Approximate values: calculated results with some random noise added.

For the interfacial segregation energy relative to bulk In0.5Ga0.5As for interstitial F at the In0.5Al0.5As/In0.5Ga0.5As(001) interface (impurity sheet density 1.44×10¹⁴ cm⁻²), the approximate r2SCAN meta-GGA value is -0.7 eV.
The approximate r2SCAN meta-GGA data give the E_seg (from bulk Si) for the Si0.75Ge0.25/Si(110) heterojunction with Tl on an interfacial Ge or Si site (impurity sheet density 0.6×10¹⁴ cm⁻²) (remark: the alloy is an ordered stand-in) as -0.1 eV.
Going by approximate r2SCAN meta-GGA, the interfacial segregation energy relative to bulk AlAs for Sc substituting for Al or Ga at the AlAs/GaAs(001) interface (impurity sheet density 0.78×10¹⁴ cm⁻²) should be 0.1 eV.
Applied to Mn substituting for Ga or In at the In0.25Ga0.75As/GaAs(001) interface (impurity sheet density 1.56×10¹⁴ cm⁻²), approximate r2SCAN meta-GGA gives the interfacial segregation energy relative to bulk GaAs as -0.3 eV.
We consider Te replacing As at the interface between In0.5Al0.5As and the In0.5Ga0.5As(001) substrate (impurity sheet density 0.72×10¹⁴ cm⁻²), for which the approximate r2SCAN meta-GGA interfacial segregation energy relative to bulk In0.5Ga0.5As is 0.0 eV.
We consider the Si0.5Ge0.5/Si(001) heterojunction with Te on an interfacial Ge or Si site (impurity sheet density 1.69×10¹⁴ cm⁻²) (remark: the alloy is an ordered stand-in), for which the approximate r2SCAN meta-GGA interfacial segregation energy relative to bulk Si0.5Ge0.5 is -0.17 eV.
The table lists the approximate r2SCAN meta-GGA interfacial segregation energy relative to bulk GaAs for Mg substituting for Ga or In at the In0.25Ga0.75As/GaAs(001) interface (impurity sheet density 0.78×10¹⁴ cm⁻²) as about -0.16 eV.
With approximate r2SCAN meta-GGA, the E_seg (from bulk Si) for Li as an interstitial at the interface of Si0.75Ge0.25 on Si(110) (1.19×10¹⁴ per cm²) (remark: the alloy is an ordered stand-in) is about -0.03 eV.
Turning to the chlorine interstitial defect at the interface formed by Si0.75Ge0.25 on the (110) face of silicon (impurity sheet density 1.19×10¹⁴ cm⁻²) (remark: the alloy is an ordered stand-in), the approximate r2SCAN meta-GGA interfacial segregation energy relative to bulk Si0.75Ge0.25 amounts to 0.01 eV.
Approximate HSE06 hybrid DFT predicts the interfacial segregation energy relative to bulk GaSb for Cd in place of Ga at the interface of InAs on GaSb(001) (1.33×10¹⁴ per cm²) to be about 0.0 eV.
In the case of the Si/Si0.75Ge0.25(001) heterostructure with Tl replacing an interfacial Ge or Si atom (impurity sheet density 1.66×10¹⁴ cm⁻²) (remark: the alloy is an ordered stand-in), the interfacial segregation energy relative to bulk Si0.75Ge0.25 from approximate r2SCAN meta-GGA is -0.03 eV.
